At the ML-r2SCAN+rVV10 level, amorphous SiSrAlON (31.8 at.% Si, 8.9 at.% Sr, 1.7 at.% Al, 22.4 at.% O and 35.1 at.% N) (remark: a learned potential made the glass) shows a tensile modulus of 130 GPa. According to ML-r2SCAN+rVV10, RbHoS2 [R-3m, no. 166] has an incompressibility of 49.5 GPa.